## Sr2NBr(10-11) [R-3m]/MoO3(100) [Pnma] interface
ML-r2SCAN+rVV10 results
remark: this method failed a lab check
W_sep: 0.82 J m⁻²

## GaP(110) [F-43m]/MgGeP2(001) [I-42d] interface
ML-r2SCAN+rVV10 results
remark: this method failed a lab check
W_sep: 1.20 J m⁻²

## IrO2(110) [P4_2/mnm]/Cu2ZnGeTe4(001) [I-4] interface
ML-r2SCAN+rVV10 results
remark: this method failed a lab check
W_sep: 1.50 J m⁻²

## Ti(0001) [P6_3/mmc]/NiF2(110) [P4_2/mnm] interface
ML-r2SCAN+rVV10 results
remark: this method failed a lab check
W_sep: 2.74 J m⁻²

## SrHfO3(010) [Pnma]/GeTe(100) [Fm-3m] interface, lattice match 3
ML-r2SCAN+rVV10 results
remark: this method failed a lab check
W_sep: 0.83 J m⁻²

## AlAs(110) [F-43m]/AlPO4(0001) [P3_121] interface
ML-r2SCAN+rVV10 results
remark: this method failed a lab check
W_sep: 1.33 J m⁻²

## Im-3m Li(100) on Fm-3m Ag(100)
ML-r2SCAN+rVV10 results
remark: this method failed a lab check
W_sep: 1.68 J m⁻²

## BaZrN2(001) [P4/nmm]/ZnO(10-10) [P6_3mc] interface
ML-r2SCAN+rVV10 results
remark: this method failed a lab check
W_sep: 1.62 J m⁻²